Values estimated by a neural network for possibly hypothetical materials (not first-principles results):

compound; method; remark; result
Ca₀.₅Pb₀.₅Zr₀.₂₅Hf₀.₇₅O₃/CaHf₀.₂₅Sn₀.₇₅O₃ heterojunction, strained to LSAT (001); an ML model of a dielectric-dependent hybrid + spin-orbit coupling; this method failed a lab check; valence band offset ΔEv (positive if lower in CaHf₀.₂₅Sn₀.₇₅O₃) 1.9 eV
Sr₀.₅Pb₀.₅Hf₀.₅Ti₀.₅O₃/SrHfO₃ heterojunction, strained to SrZrO₃ (001); an ML model of a dielectric-dependent hybrid + spin-orbit coupling; this method failed a lab check; valence band offset ΔEv (positive if lower in SrHfO₃) 1.3 eV
β-Al₀.₅In₀.₅GaO₃/β-Al₀.₂₅Ga₁.₇₅O₃ heterojunction, strained to β-Ga₂O₃ (2̄01); an ML model of a dielectric-dependent hybrid + spin-orbit coupling; this method failed a lab check; valence band offset ΔEv (positive if lower in β-Al₀.₂₅Ga₁.₇₅O₃) 0.4 eV
β-Al₁.₂₅Ga₀.₇₅O₃/β-Al₀.₇₅Ga₁.₂₅O₃ heterojunction, strained to β-AlIn₀.₂₅Ga₀.₇₅O₃ (001); an ML model of a dielectric-dependent hybrid + spin-orbit coupling; this method failed a lab check; valence band offset ΔEv (positive if lower in β-Al₀.₇₅Ga₁.₂₅O₃) -0.1 eV
KNbO3/La0.5Bi0.5Al0.25Sc0.75O3 on La0.5Y0.5Ga0.75In0.25O3(001); an ML model of a dielectric-dependent hybrid + spin-orbit coupling; this method failed a lab check; valence band offset ΔEv (positive if lower in La₀.₅Bi₀.₅Al₀.₂₅Sc₀.₇₅O₃) -0.9 eV
Ca0.5Pb0.5Zr0.5Ge0.5O3/KNbO3 on AgTaO3(001); an ML model of a dielectric-dependent hybrid + spin-orbit coupling; this method failed a lab check; valence band offset ΔEv (positive if lower in KNbO₃) 1.0 eV
LaInO3/LaSc0.75Y0.25O3 on CaSnO3(001); an ML model of a dielectric-dependent hybrid + spin-orbit coupling; this method failed a lab check; valence band offset ΔEv (positive if lower in LaSc₀.₇₅Y₀.₂₅O₃) 0.2 eV
β-Al0.75In0.25GaO3/β-Al0.5In0.25Ga1.25O3 on β-Al0.25Ga1.75O3(001); an ML model of a dielectric-dependent hybrid + spin-orbit coupling; this method failed a lab check; valence band offset ΔEv (positive if lower in β-Al₀.₅In₀.₂₅Ga₁.₂₅O₃) -0.1 eV